Surrogate-model predictions (not calculations).

[ML-r²SCAN+rVV10 with HSE06 band edges] CsRbTlAlS4 in C2, Cs-on-S antisite (Cs_S), growth conditions most conducive to defect formation (remark: further charges may be stable): defect formation energy E^f for a mid-gap Fermi level = 2.11 eV
[an ML model of the study of a defect (r²SCAN, against HSE06's band edges)] YAlP2 in P-4m2, interstitial H (remark: further charges may be stable): defect formation energy (DFE) with EF at the center of the band gap, under defect-favoring growth conditions = 0.75 eV